Estimated by a model fitted to DFT

Crystal & Functional & Remark & Work of separation W_sep [J/m²] \\
\hline
HfGe2 (001) [Cmcm] on Sb2Te (0001) [P-3m1] & ML-estimated r2SCAN+rVV10 & - & 0.73 \\
Mo (100) [Im-3m] on MnIr (112) [P4/mmm] & ML-estimated r2SCAN+rVV10 & - & 4.58 \\
P63/mmc Hf(10-11) on Fm-3m NaCl(110) & ML-estimated r2SCAN+rVV10 & this method failed a lab check: work of separation & 0.79 \\
Pm-3n Mo3Si(111) on P42/nmc Nb4O5(201) & ML-estimated r2SCAN+rVV10 & - & 3 \\
MgAg (110) [Pm-3m] on ZrTe (10-10) [P-6m2] & ML-estimated r2SCAN+rVV10 & - & 0.79 \\
La2O2Te (101) [I4/mmm] on GaAs (111)A [F-43m] & ML-estimated r2SCAN+rVV10 & - & 0.85 \\
V3Sb (111) [Pm-3n] on ZrS (001) [P4/nmm] & ML-estimated r2SCAN+rVV10 & - & 2.26 \\
Sb2Se3 (101) [Pnma] on Ba3As2O8 (01-12) [R-3m] & ML-estimated r2SCAN+rVV10 & - & 0.34 \\
P63/mmc Tb(10-11) on C2/m Lu2Si2O7(010) & ML-estimated r2SCAN+rVV10 & this method failed a lab check: work of separation & 1.66 \\
La2O3 (0001) [P-3m1] on KErS2 (0001) [R-3m] & ML-estimated r2SCAN+rVV10 & - & 0.28 \\
PdCoO2 (01-12) [R-3m] on Zn2SnO4 (100) [Imma] [spinel (110)] & ML-estimated r2SCAN+rVV10 & this method failed a lab check: work of separation & 1.43 \\
WSe2 (0001) [P63/mmc] on BaNiO3 (10-10) [P63/mmc] & ML-estimated r2SCAN+rVV10 & - & 0.33 \\
Fm-3m Co(100) on Fm-3m ZrO2(110) & ML-estimated r2SCAN+rVV10 & this method failed a lab check: work of separation & 1.68 \\
TmAu (111) [Pm-3m] on NdSe (100) [Fm-3m] & ML-estimated r2SCAN+rVV10 & - & 1.52 \\
VH2 (110) [Fm-3m] on AlF3 (01-12) [R-3c] & ML-estimated r2SCAN+rVV10 & this method failed a lab check: work of separation & 0.87 \\
CaGa2As2 (10-14) [R-3m] on V2MoO8 (010) [Cmm2] & ML-estimated r2SCAN+rVV10 & - & 1.62 \\
DyH2 (110) [Fm-3m] on AgBr (110) [Fm-3m] & ML-estimated r2SCAN+rVV10 & this method failed a lab check: work of separation & 1.4 \\
YSb (100) [Fm-3m] on ThSe (100) [Fm-3m] & ML-estimated r2SCAN+rVV10 & - & 1.01 \\
Sr3Ti2O7 (001) [I4/mmm] on Cu2ZnSnS4 (100) [I-4] & ML-estimated r2SCAN+rVV10 & - & 0.34 \\
TiRu (110) [Pm-3m] on LaMg2 (100) [Fd-3m] & ML-estimated r2SCAN+rVV10 & - & 2.71 \\
Fe3C (110) [Pnma] on TlInSe2 (100) [I4/mcm] & ML-estimated r2SCAN+rVV10 & this method failed a lab check: work of separation & 1.14 \\
Ti2N (110) [P42/mnm] on Cu2CdSnTe4 (101) [I-42m] & ML-estimated r2SCAN+rVV10 & this method failed a lab check: work of separation & 3.26 \\
SrRuO3 (010) [Pnma] on LaRh2 (110) [Fd-3m] & ML-estimated r2SCAN+rVV10 & - & 3.19 \\
FeAl3Si2 (110) [Pbcn] on CaBr2 (110) [Pnnm] & ML-estimated r2SCAN+rVV10 & this method failed a lab check: work of separation & 0.45 \\